Machine-learning estimates for real and hypothetical materials:

When tetragonal silver aluminum selenide (110) covered by orthorhombic Ir2Si(001) is calculated with ML-r2SCAN+rVV10 with HSE06 band edges (remark: this method failed a lab check), the n-type barrier height is 0.91 eV.

When Sc2OsCu3(02-21) in R-3m is calculated with ML-DFT-r2SCAN, the work function φ is 3.86 eV.